Machine-learning estimates for materials that may not exist (not calculations).

Within ML-r²SCAN, amorphous Si72Ba28 oxynitride with 19% N (remark: a learned potential made the glass) is found to have a static k value of 9.
Within ML-r2SCAN+D3, non-crystalline Si₁₀As₁₄Te₇₆ (remark: a learned potential made the glass) is found to have a formation energy per atom (ΔEf) of 0.1 eV/atom.
Within ML-r2SCAN+U, Pb2CaWO6 (space group P2) is found to have a predicted electronic band gap of 2.9 eV.
Within ML-r²SCAN, the (010) Rh₂La₇Si₃ surface (space group Cmcm) is found to have an E_vac − EF of 2.6 eV.
Within ML-r²SCAN, Mg₂Pd₃P (space group C2/m) is found to have a predicted electronic band gap of 0.0 eV.
CsKNaH₃ (space group P2₁/m) was studied in ML-r²SCAN, where its E_f equals -0.2 eV/atom.
SrTeTiO₆ (space group P-31c) was studied in ML-HSE, where its predicted electronic band gap equals 4.4 eV.
PtTe₂ on an InAlAs₂(001) substrate was studied in ML-r2SCAN with HSE06 band edges (remark: this method failed a lab check), where its barrier height ΦBn equals 0.8 eV.
The (101) surface of Li2Ca4Si4O13 (space group P-1) was studied in ML-r²SCAN, where its surface energy equals 0.9 J/m2.
Within ML-DD-RSH-CAM, substitutional Ni on the Ga site in Ag₂GaAlS₄ (space group I-4) (remark: further charges may be stable) is found to have a (0/-1) defect level above the top of the valence band of 0.9 eV.
Within ML-r2SCAN with hybrid band edges, a film of a-Sc₀.₆Ca₀.₄O₁.₃ on 1L-MoTe₂ (remark: a learned potential made the glass; this method failed a lab check) is found to have a conduction band discontinuity (insulator relative to the semiconductor) of 2.9 eV.
Within ML-LDA, La3Dy4Bi2Se8 (space group P-3m1) is found to have a G-modulus of 22 GPa.